Machine-learning estimates, not calculations

rhombohedral HgIn (01-12)/tetragonal BaTiO3 (210) interface by ML-predicted r2SCAN+rVV10 (remark: this method failed a lab check: work of separation) → work of interfacial separation 0.91 J/m²
hexagonal YGa2 (0001)/cubic LaPd3 (110) interface by ML-predicted r2SCAN+rVV10 → work of interfacial separation 3.14 J/m²
I4/mmm La2BiO2(101) on P-3m1 Ni2In3(0001) by ML-predicted r2SCAN+rVV10 → work of interfacial separation 1.44 J/m²
F-43m AlAs(110) on Pnma LaCrO3(001) by ML-predicted r2SCAN+rVV10 → work of interfacial separation 2.16 J/m²
R-3m PtCoO2(01-12) on I-42d CuAlS2(110) by ML-predicted r2SCAN+rVV10 (remark: this method failed a lab check: work of separation) → work of interfacial separation 1.14 J/m²
Pnma NiGe(001) on P63/mmc Zr(0001) by ML-predicted r2SCAN+rVV10 → work of interfacial separation 4.17 J/m²
orthorhombic PdSi (101)/C40 TaGe2 (0001) interface by ML-predicted r2SCAN+rVV10 → work of interfacial separation 2.52 J/m²
γ′-Cu3Al (001)/fcc Ni (100) interface by ML-predicted r2SCAN+rVV10 → work of interfacial separation 4.13 J/m²
fcc Ni (100)/tetragonal Ba4As2O (101) interface by ML-predicted r2SCAN+rVV10 (remark: this method failed a lab check: work of separation) → work of interfacial separation 1.74 J/m²
Pm-3m YAg(100) on Pnma Cr3C2(001) by ML-predicted r2SCAN+rVV10 → work of interfacial separation 3.5 J/m²
monoclinic Ni3Sn4 (20-1)/tetragonal AgLaOS (001) interface by ML-predicted r2SCAN+rVV10 (remark: this method failed a lab check: work of separation) → work of interfacial separation 1.55 J/m²
AgMg(110) on PbWO4(001) (scheelite structure) by ML-predicted r2SCAN+rVV10 (remark: this method failed a lab check: a work of adhesion's change between two substrates) → work of separation (WoS) 0.88 J/m²